Neural-network predictions for real and hypothetical materials (not first-principles results)

At the ML-r2SCAN+rVV10 level, amorphous Si65H35 at 1.919 g/cm³ (remark: a learned potential made the glass; the potential biases the coordination) shows an average number of nearest neighbors per atom of 4.0.